Approximate values from a learned model.

glassy La₀.₄₇Nb₀.₄₁Ti₀.₁₂Ox
functional: ML-r2SCAN+rVV10
remark: a learned potential made the glass
density: 5.42 g/cm³

KTaO₃–Ca₀.₅Ba₀.₅TiO₃ heterointerface, (001) orientation, at the in-plane lattice constant of NdGaO₃
functional: an ML model of a dielectric-dependent hybrid + SOC
remark: this method failed a lab check
electron barrier from the first layer into the second: 0.00 eV

glassy zinc-tellurium-selenium (30 at.% Zn, 20 at.% Te and 50 at.% Se)
functional: ML-r2SCAN+rVV10
remark: a learned potential made the glass
density: 4.96 g/cm³

triclinic Ge₈OSe₇ [P-1], O vacancy defect
functional: ML-DFT-HSE06
remark: further charges may be stable
transition level above valence band (0/-1): 0.96 eV

Ni(111)/SnO₂(101) (rutile structure)
functional: ML-r2SCAN+rVV10 with HSE06 band edges
electron barrier: 0.05 eV

tetragonal Bi₂Sr₄Te(110) surface [I-42d]
functional: ML-r2SCAN+rVV10
surface energy: 0.70 J/m²

monoclinic ordered Cs₂Te₁.₅S₁.₅ [P2₁]
functional: ML-r2SCAN+rVV10
predicted band gap: 1.20 eV

rhombohedral CNb₂Sb₂(01-18) surface [R-3m]
functional: ML-DFT-r2SCAN
work function: 4.42 eV

amorphous Sn64Ga27In9 oxide
functional: ML-r2SCAN+rVV10
remark: a learned potential made the glass
density: 6.36 g/cm³

tetragonal Cl₄I₂Rb₂U [I4/mmm]
functional: ML-r2SCAN+U+rVV10
hole mass: 7.7 m_e

Mg3Cr3Ru2O20 [P1], temperature: 300
functional: ML-r2SCAN+rVV10
mean lattice thermal conductivity with one isotope of each element at 300 K by the Boltzmann equation in r2SCAN: 1.26 W/(m K)

amorphous Al49Si28Hf23 oxynitride with 10% N
functional: ML-r2SCAN with HSE06's shift
remark: a learned potential made the glass; this method failed a lab check
predicted Tauc gap: 5.22 eV